Estimated by a model fitted to DFT

surrogate HSE06 run on SiC (F-43m), +2 state of W_Si + V_Si complex, 3C finished: migration barrier = 5.98 eV
estimated r2SCAN run on HfSiO4, Ta_int^+1, zircon-type finished: rate-limiting migration barrier = 0.75 eV
estimated HSE06 run on YOF (R-3m), vacancy-mediated W diffusion, rhombohedral, on Y's site, paired with a vacancy of Y, charge -2 finished: energy barrier for diffusion (excluding formation) = 3.43 eV
estimated r2SCAN run on fluorite-type calcium fluoride, diffusion of interstitial vanadium, q=+1 finished: migration barrier = 1.4 eV
surrogate r2SCAN run on AlN (P63mc), Ru interstitial [0], wurtzite finished: migration barrier = 1.44 eV
ML-r2SCAN run on BN (P63/mmc), Ge atom at an interstitial site [+1], hexagonal finished: diffusion barrier = 0.29 eV
estimated r2SCAN run on zinc-blende GaAs, Ni(i)^+2 finished: long-range migration barrier = 0.59 eV
ML-predicted r2SCAN run on AlAs (F-43m), Re migration by the interstitial mechanism, zinc-blende, charge 0 finished: energy barrier for diffusion (excluding formation) = 1.19 eV